# Learned estimates of DFT results (not first-principles results)

Compound  Space group  Functional  Result
NbMo4Mg  F-43m  ML-DFT-r2SCAN  log moment slope with log volume 7.21
monoclinic K5SbO5  C2/m  ML-DFT-r2SCAN  density 3.16 g/cm³